Calculated results with some random noise added

β-silicon carbide, B–vacancy complex (B_C–V_Si) | approximate HSE06 (remark: B_C–v_Si(0) can rearrange into a lower defect; v_Si can rearrange into a lower defect) | binding energy (positive if they attract) (between neutral defects) 1.56 eV